Calculated results with some random noise added

* β-gallia, vacant Ga site complexed with a Sn-for-Ga substitution: approximate DFT-HSE06 (remark: Sn_Ga–v_Ga can rearrange into a lower defect; v_Ga can rearrange into a lower defect) complex binding energy for (Sn_Ga-Va_Ga)[2−] formed from Sn_Ga[+] + Va_Ga[3−] (positive if bound) 0.82 eV
* cubic scandium(III) oxide in Ia-3, vacant Sc site complexed with a Zr-for-Sc substitution: approximate DFT-HSE06 complex binding energy for n-type limit, EF = Ec (positive if bound) 0.02 eV